Values estimated by a neural network (not first-principles results).

[ML-r²SCAN with HSE06 band edges] VK3O3S (No. 11), Cl at the S position (Cl_{S}) (remark: further charges may be stable): transition level above valence band (+1/0) = 2.9 eV